Properties predicted by machine learning (not simulated directly):

ML-r²SCAN+rVV10 predicts that CuPd(110) in contact with Ni2Si(210) has an interfacial distance of 1.7 Å.
ML-r²SCAN+rVV10 predicts that Na(110) on Ta2O5(110) (B-type pentoxide structure) has an interfacial distance of 1.4 Å.
ML-r²SCAN+rVV10 gives Pt(001) in contact with Y2SiO5(001) an interfacial distance of 2.1 Å.
ML-r²SCAN+rVV10 gives Sn(100) on GeO2(0001) (quartz structure) an interfacial distance of 3.3 Å.
ML-r²SCAN+rVV10 predicts that W(110) in contact with La2O3(0001) has an interfacial distance of 1.6 Å.
ML-r²SCAN+rVV10 gives Cr(110) in contact with BaSO4(001) an interfacial distance of 1.9 Å.
ML-r²SCAN+rVV10 gives AgMg(110) in contact with tetragonal zirconia-type ZrO2(001) an interfacial distance of 1.8 Å.
ML-r²SCAN+rVV10 predicts that Au(001) in contact with ZrC(110) has an interfacial distance of 2.1 Å.
ML-r²SCAN+rVV10 predicts that Ce(001) in contact with C54-type TiSi2(111) has an interfacial distance of 1.7 Å.
ML-r²SCAN+rVV10 gives Cd(0001) in contact with Ni2B(101) an interfacial distance of 1.8 Å.
ML-r²SCAN+rVV10 predicts that Ir(111) on VC(001) (rock salt structure) has an interfacial distance of 1.9 Å.
ML-r²SCAN+rVV10 predicts that Nb(110) in contact with VN(001) has an interfacial distance of 1.8 Å.
ML-r²SCAN+rVV10 gives Ir(001) in contact with Si-terminated W5Si3(110) an interfacial distance of 1.5 Å.
ML-r²SCAN+rVV10 gives Al3Sc(111) on YF3(010) (β-YF3 structure) an interfacial distance of 2.1 Å.
ML-r²SCAN+rVV10 gives Cr(110) on Si-ended La2SiO5(010) (X1 oxyorthosilicate structure) an interfacial distance of 1.4 Å.
ML-r²SCAN+rVV10 predicts that Ni(001) in contact with BaO-terminated BaZrO3(001) has an interfacial distance of 2.3 Å.
ML-r²SCAN+rVV10 predicts that Sr(001) on CaCO3(10−14) (calcite structure) has an interfacial distance of 2.2 Å.
ML-r²SCAN+rVV10 gives Al(111) in contact with Nb2C(01−12) an interfacial distance of 1.8 Å.
ML-r²SCAN+rVV10 gives Ti(0001) in contact with LiTaO3(10−10) an interfacial distance of 1.1 Å.
ML-r²SCAN+rVV10 gives AgMg(110) in contact with corundum-type Al2O3(11−20) an interfacial distance of 1.8 Å.
ML-r²SCAN+rVV10 predicts that Ti(0001) in contact with BeO(10−10) has an interfacial distance of 2.1 Å.
ML-r²SCAN+rVV10 predicts that Ti(0001) in contact with NbB(010) has an interfacial distance of 2.1 Å.
ML-r²SCAN+rVV10 predicts that Ir(111) on Al-ended Ti2AlN(0001) (211 MAX structure) has an interfacial distance of 2.1 Å.
ML-r²SCAN+rVV10 gives CuPd(110) on MgF2(100) (rutile structure) an interfacial distance of 2.4 Å.
ML-r²SCAN+rVV10 predicts that Cr(110) in contact with NbO(110) has an interfacial distance of 1.7 Å.
ML-r²SCAN+rVV10 gives Tl(0001) on Sc2O3(110) (bixbyite structure) an interfacial distance of 2.5 Å.
ML-r²SCAN+rVV10 predicts that Pt(001) in contact with PbF2(110) has an interfacial distance of 2.3 Å.
ML-r²SCAN+rVV10 gives Ca(001) on ZrN(001) (rock salt structure) an interfacial distance of 2.6 Å.
ML-r²SCAN+rVV10 predicts that Bi(0001) in contact with N-terminated Ta2N(0001) has an interfacial distance of 2.4 Å.
ML-r²SCAN+rVV10 predicts that RuAl(110) in contact with BaWO4(001) has an interfacial distance of 1.8 Å.
ML-r²SCAN+rVV10 predicts that Cd(0001) in contact with ZrSi(210) has an interfacial distance of 2.3 Å.
ML-r²SCAN+rVV10 predicts that CuZn(110) on PtSi(111) (MnP structure) has an interfacial distance of 1.7 Å.